Estimates for ideal, clean interfaces

ML-r2SCAN+rVV10 gives the interface between Sc (0001) and zircon-structured HfSiO4 (101) (remark: this method failed a lab check: a work of adhesion's change between two substrates) a work of separation of 2.04 J/m^2.
ML-r2SCAN+rVV10 gives the hexagonal Mo2GaC (0001)/rhombohedral RbDyO2 (0001) interface (remark: this method failed a lab check: work of separation) a work of separation of 0.42 J/m^2.
ML-r2SCAN+rVV10 gives the cubic Cu3Au (111)/hexagonal BeO (10-10) interface (remark: this method failed a lab check: work of separation) a work of separation of 1.12 J/m^2.
ML-r2SCAN+rVV10 predicts that the orthorhombic TcP3 (100)/rhombohedral Ba2NF (01-12) interface has a work of separation of 0.69 J/m^2.
ML-r2SCAN+rVV10 predicts that the hexagonal TiSe (10-10)/rhombohedral NaTmS2 (0001) interface (remark: this method failed a lab check: work of separation) has a work of separation of 0.24 J/m^2.
ML-r2SCAN+rVV10 predicts that the L12 Ni3Si (111)/cubic SrPd2 (111) interface has a work of separation of 2.35 J/m^2.
ML-r2SCAN+rVV10 gives the tetragonal MnGa (001)/cubic MgSe2 (100) interface (remark: this method failed a lab check: work of separation) a work of separation of 2.27 J/m^2.
ML-r2SCAN+rVV10 gives the bcc Ta (100)/rhombohedral RbHoO2 (10-11) interface (remark: this method failed a lab check: work of separation) a work of separation of 1.5 J/m^2.